Estimated by a model fitted to DFT

ML-r²SCAN+rVV10 gives MoP(10$\bar{1}$1)/cubic C(110) (remark: this method failed a lab check: work of separation) an ideal work of separation of 4.35 J/m^2.
ML-r²SCAN+rVV10 gives PtSi(101)/RuO$_{2}$(110) an ideal work of separation of 2.18 J/m^2.
ML-r²SCAN+rVV10 predicts that TiSi$_{2}$(001) [Cmcm]/Si$_{3}$Ge(210) [diamond structure (310)] (remark: this method failed a lab check: work of separation) has an ideal work of separation of 1.96 J/m^2.
ML-r²SCAN+rVV10 gives RuO$_{2}$(110)/RbTbS$_{2}$(10$\bar{1}$4) (remark: this method failed a lab check: work of separation) an ideal work of separation of 1.06 J/m^2.
ML-r²SCAN+rVV10 gives Pm-3m AuZn(100) on Fm-3m ZrB12(110) an ideal work of separation of 3.04 J/m^2.
ML-r²SCAN+rVV10 predicts that Ta$_{2}$C(0001)/hexagonal La(0001) has an ideal work of separation of 3.04 J/m^2.
ML-r²SCAN+rVV10 gives ZrGe$_{2}$(010)/NbRu(111) an ideal work of separation of 4.22 J/m^2.
ML-r²SCAN+rVV10 predicts that P63/mmc Ti2GaC(0001) on Imma BaAg2(011) has an ideal work of separation of 2.13 J/m^2.
ML-r²SCAN+rVV10 gives CoSi(100)/GaS(0001) (remark: this method failed a lab check: work of separation) an ideal work of separation of 0.71 J/m^2.
ML-r²SCAN+rVV10 predicts that BaNb$_{4}$O$_{6}$(100)/ZrNi$_{3}$(10$\bar{1}$0) has an ideal work of separation of 3.25 J/m^2.
ML-r²SCAN+rVV10 predicts that Cmcm ScGe2(010) on Pm-3m TbZn(100) has an ideal work of separation of 2.86 J/m^2.
ML-r²SCAN+rVV10 gives Pm-3m SrTl(110) on P4/nmm PbBrF(001) (remark: this method failed a lab check: work of separation) an ideal work of separation of 0.75 J/m^2.
ML-r²SCAN+rVV10 gives Al(100)/K$_{2}$Se$_{3}$(010) (remark: this method failed a lab check: work of separation) an ideal work of separation of 1.58 J/m^2.
ML-r²SCAN+rVV10 gives P6/mmm NbAu2(10-11) on Fm-3m Au(110) an ideal work of separation of 2.7 J/m^2.
ML-r²SCAN+rVV10 predicts that NbAu$_{2}$(10$\bar{1}$1)/FeRh(100) has an ideal work of separation of 3.81 J/m^2.
ML-r²SCAN+rVV10 gives Pd(111)/Nb$_{3}$Te(111) an ideal work of separation of 4.51 J/m^2.
ML-r²SCAN+rVV10 predicts that Fd-3m ScNi2(100) on P-62m Pt2Ge(10-10) has an ideal work of separation of 4.6 J/m^2.
ML-r²SCAN+rVV10 predicts that Pt(111)/Co$_{2}$MnAl(100) has an ideal work of separation of 5.32 J/m^2.
ML-r²SCAN+rVV10 gives Pm-3m ScAl3(100) on P6/mmm MgB2(10-11) an ideal work of separation of 2.32 J/m^2.
ML-r²SCAN+rVV10 predicts that CuBS$_{2}$(101)/CaWO$_{4}$(001) has an ideal work of separation of 0.54 J/m^2.
ML-r²SCAN+rVV10 predicts that CuAu$_{3}$(110)/YB$_{6}$(110) has an ideal work of separation of 2.86 J/m^2.
ML-r²SCAN+rVV10 gives Ru(0001) on IrO2(101) (rutile structure) (remark: this method has passed no lab check, and failed one on pairs that react) an ideal work of separation of 3.54 J/m^2.
ML-r²SCAN+rVV10 predicts that Co$_{2}$MnGa(110)/Ti$_{4}$O$_{5}$(100) has an ideal work of separation of 2.83 J/m^2.
ML-r²SCAN+rVV10 predicts that Rb$_{2}$O(110)/LaGaO$_{3}$(001) has an ideal work of separation of 0.94 J/m^2.